Estimates, from a fitted model

For each compound: ML-estimated bandgap [eV]; ML-estimated static dielectric constant ε(0); ML-estimated highest phonon frequency [cm⁻¹]; ML-estimated Young's modulus [gigapascals]; ML-estimated Debye temperature [K]
In3AgAs2Te2: 0.35 13.3 218 51 192
Hg3O2IH: 2.24 12.6 1284 29.4 126
Mn3Pr2As2O3: 0.81 22.6 440 116 294
GeSe0.1S0.9: 1.55 20.3 322 52 267
Lu0.7Y1.3O3: 5.46 12.0 624 183 436
In8S5.88Te9.12: 1.20 21.9 279 36.8 179
SnKIBr2: 2.23 17.3 154 18.7 130
Al3Tm2Cs3Ge3O15: 5.38 8.8 946 104 372
Pd0.06Si0.94: 0.63 16.8 472 141 531
TlK2AsSe4: 1.70 11.2 284 21.2 146
Sn0.96Cu0.04O2: 3.79 12.6 790 247 537
K2TeBr4I2: 1.70 10.1 202 17.3 127
InOsS [P2_1/c, #14]: 0.76 21.3 390 163 288
Y0.4Er0.6N: 1.74 55 471 307 518
Bi3Cl0.7Br0.3O4: 2.85 27.7 613 55 196
Rb0.98Cs0.02Cd4Ga5S12: 2.98 9.5 397 50 242
SmAsSe3: 1.13 24.0 242 60 214
Na3MgB5O10: 4.51 6.2 1445 77 508
SrFeTi2O6: 1.56 118 786 223 543
CuBCl0.06S0.94N: 2.72 7.2 1633 91 384
CsTmCdTe1.5Se1.5: 2.05 11.8 198 34.9 150
In4As3Sb: 0.20 15.5 216 66 233
Sb6Se2O15: 3.31 12.7 872 93 321
Cu1.8Ag0.2ZnSnSe4: 1.00 12.2 240 64 242